Surrogate-model predictions

rhombohedral sodium nitrate (10-11)/orthorhombic zinc monoarsenide (001) junction
functional: estimated r2SCAN+rVV10
work of interfacial separation: 0.25 J m-2

monoclinic HgCdO2 (100)/orthorhombic indium oxyfluoride (011) junction
functional: estimated r2SCAN+rVV10
work of interfacial separation: 1.18 J m-2

orthorhombic vanadium monoboride (111)/hexagonal palladium silicide (10-10) junction
functional: estimated r2SCAN+rVV10
work of interfacial separation: 3.45 J m-2

orthorhombic zirconium pentatelluride (010)/tetragonal tin (110) junction
functional: estimated r2SCAN+rVV10
work of interfacial separation: 0.36 J m-2

Fm-3m YSe(100) on R-3m Ba3Nb2O8(01-12)
functional: estimated r2SCAN+rVV10
remark: this method failed a lab check: work of separation
work of interfacial separation: 0.93 J m-2

aluminum (111)/Co-terminated cobalt monosilicide (111) (FeSi structure) interface
functional: estimated r2SCAN+rVV10
remark: this method has passed no lab check, and failed one on pairs that react
work of separation (WoS): 2.69 J m-2

orthorhombic Y3TaO7 (110)/monoclinic lutetium niobate (22-1) junction
functional: estimated r2SCAN+rVV10
work of interfacial separation: 2.88 J m-2

hexagonal rhenium (10-10)/hexagonal Hf5Si3 (0001) junction
functional: estimated r2SCAN+rVV10
work of interfacial separation: 4.27 J m-2

hexagonal silver cobalt oxide (0001)/hexagonal molybdenum disulfide (0001) junction
functional: estimated r2SCAN+rVV10
work of interfacial separation: 1.2 J m-2

cubic mercuric fluoride (111)/rhombohedral RbLuSe2 (0001) junction
functional: estimated r2SCAN+rVV10
work of interfacial separation: 0.8 J m-2

I4/mcm Ta2Ni(110) on I4/mcm Co2B(110)
functional: estimated r2SCAN+rVV10
work of interfacial separation: 5.4 J m-2

Fm-3m ScSb(100) on P63/mmc Os(0001)
functional: estimated r2SCAN+rVV10
work of interfacial separation: 2.74 J m-2

orthorhombic Ir2Si (001)/cubic sodium (111) junction
functional: estimated r2SCAN+rVV10
work of interfacial separation: 1.85 J m-2

orthorhombic V3B4 (001)/tetragonal strontium disulfide (001) junction
functional: estimated r2SCAN+rVV10
remark: this method failed a lab check: work of separation
work of interfacial separation: 2.85 J m-2

lanthanum (111)/lithium carbonate (001) (zabuyelite structure) interface
functional: estimated r2SCAN+rVV10
remark: this method failed a lab check: a work of adhesion's change between two substrates
work of separation (WoS): 0.53 J m-2

cubic Ta3Al2C (110)/cubic CuAu3 (110) junction
functional: estimated r2SCAN+rVV10
work of interfacial separation: 4 J m-2

cubic iridium (100)/trigonal samarium oxysulfide (01-11) junction
functional: estimated r2SCAN+rVV10
remark: this method failed a lab check: work of separation
work of interfacial separation: 1.91 J m-2

orthorhombic titanium monoboride (101)/trigonal CaMg2Sb2 (0001) junction
functional: estimated r2SCAN+rVV10
remark: this method failed a lab check: work of separation
work of interfacial separation: 2 J m-2

orthorhombic Cu3Al (021)/hexagonal beryllium oxide (10-10) junction
functional: estimated r2SCAN+rVV10
remark: this method failed a lab check: work of separation
work of interfacial separation: 1.38 J m-2

Im-3m Cs(110) on R-3m PtCoO2(01-12)
functional: estimated r2SCAN+rVV10
work of interfacial separation: 1.09 J m-2

orthorhombic vanadium monoboride (010)/rhombohedral barium titanate (11-20) junction
functional: estimated r2SCAN+rVV10
remark: this method failed a lab check: work of separation
work of interfacial separation: 1.83 J m-2

tantalum (110)/molybdenum disilicide (101) (molybdenum disilicide structure) interface
functional: estimated r2SCAN+rVV10
remark: this method has passed no lab check, and failed one on pairs that react
work of separation (WoS): 4.37 J m-2

orthorhombic zirconium pentatelluride (010)/cubic germanium (111) junction
functional: estimated r2SCAN+rVV10
remark: this method failed a lab check: work of separation
work of interfacial separation: 0.62 J m-2

Cmcm SnSe(010) on P-62m CaAgAs(10-10)
functional: estimated r2SCAN+rVV10
work of interfacial separation: 0.89 J m-2

cubic aluminum (100)/cubic LaRh2 (111) junction
functional: estimated r2SCAN+rVV10
work of interfacial separation: 2.88 J m-2

P6/mmm ThNi2(10-10) on Pnma Sb2S3(101)
functional: estimated r2SCAN+rVV10
remark: this method failed a lab check: work of separation
work of interfacial separation: 2.58 J m-2

hexagonal Pt2B (0001)/trigonal hafnium disulfide (0001) junction
functional: estimated r2SCAN+rVV10
remark: this method failed a lab check: work of separation
work of interfacial separation: 1.18 J m-2

Fm-3m CsH(100) on F-43m CdTe(110)
functional: estimated r2SCAN+rVV10
work of interfacial separation: 0.25 J m-2

cubic PdCu3 (100)/rhombohedral Bi3Se4 (0001) junction
functional: estimated r2SCAN+rVV10
work of interfacial separation: 1.64 J m-2

tetragonal TaNi2 (001)/orthorhombic Cu3Sn (001) junction
functional: estimated r2SCAN+rVV10
work of interfacial separation: 3.22 J m-2

cubic yttrium dihydride (110)/tetragonal copper tungsten sulfide (001) junction
functional: estimated r2SCAN+rVV10
remark: this method failed a lab check: work of separation
work of interfacial separation: 1.12 J m-2

cubic calcium (111)/trigonal hafnium ditelluride (0001) junction
functional: estimated r2SCAN+rVV10
work of interfacial separation: 1.64 J m-2